Estimated by a model fitted to DFT

ML-r²SCAN+rVV10 gives an Ag(111) coating on Ca-terminated CaZrO3(010) (remark: this method failed a lab check: a work of adhesion's change between two substrates) a W_sep of 0.82 J m-2.
ML-r²SCAN+rVV10 predicts that Pm-3m PrMg(111) on Fm-3m Pd(111) has a W_sep of 3.95 J m-2.
ML-r²SCAN+rVV10 gives a Ce(111) coating on Si-terminated V3Si(111) (remark: this method has passed no lab check, and failed one on pairs that react) a W_sep of 3.17 J m-2.
ML-r²SCAN+rVV10 gives P4/nmm BaZrN2(001) on C2/m SrBi2O4(100) a W_sep of 0.39 J m-2.
ML-r²SCAN+rVV10 gives P63/mcm Zr5Si3(10-10) on Pm-3m MgAg(110) a W_sep of 2.65 J m-2.
ML-r²SCAN+rVV10 gives I-42d ZnGeAs2(101) on F-43m AlAs(110) a W_sep of 0.91 J m-2.
ML-r²SCAN+rVV10 predicts that a Ru(0001) coating on Al-terminated Ti3AlC2(0001) (remark: this method has passed no lab check, and failed one on pairs that react) has a W_sep of 4.5 J m-2.
ML-r²SCAN+rVV10 gives an Al(001) coating on KTaO3(110) (remark: this method failed a lab check: a work of adhesion's change between two substrates) a W_sep of 1.12 J m-2.
ML-r²SCAN+rVV10 gives TiO2(101) [I4_1/amd] deposited on loellingite FeAs2(010) a W_sep of 0.55 J m-2.
ML-r²SCAN+rVV10 gives rutile-type RuO2(110) deposited on cubic TaC(100) a W_sep of 2.39 J m-2.
ML-r²SCAN+rVV10 predicts that CaCu5-type ThIr5(10-10) deposited on tetragonal Sr4P2O(110) (remark: this method failed a lab check: work of separation) has a W_sep of 2.08 J m-2.
ML-r²SCAN+rVV10 gives tetragonal Mo2N(001) deposited on hexagonal Sm(0001) a W_sep of 3.26 J m-2.